1. Sr15La5ZrNi3Pt16 [P4/mmm]: ML-DFT (r2SCAN) plasma frequency 2.73 eV
2. Nb3Mo5 [Imm2]: ML-DFT (r2SCAN) plasma frequency 7.04 eV
3. Sc8CrCo15 [R-3m]: ML-DFT (r2SCAN) plasma frequency 2.67 eV
4. Pd2GaBi [Pmmn]: ML-DFT (r2SCAN) plasma frequency 5.65 eV
5. UNi4Cu [F-43m]: ML-DFT (r2SCAN) plasma frequency 2.29 eV
6. La2Zn4GeAsPd2 [P-62m]: ML-DFT (r2SCAN) plasma frequency 3.32 eV
7. BaCa4Ag [P21/m]: ML-DFT (r2SCAN) plasma frequency 2.10 eV
8. Mg56AlAg14MoRh7 [P-42m]: ML-DFT (r2SCAN) plasma frequency 3.50 eV
9. Mg9In12Ir2Au2Cl3 [Cm]: ML-DFT (r2SCAN) plasma frequency 3.47 eV
10. YMg9Ag2 [I41/amd]: ML-DFT (r2SCAN) plasma frequency 3.41 eV
11. Mg2CuZn [Fm-3m]: ML-DFT (r2SCAN) plasma frequency 8.31 eV
12. Y4AuN2 [C2/m]: ML-DFT (r2SCAN) plasma frequency 2.55 eV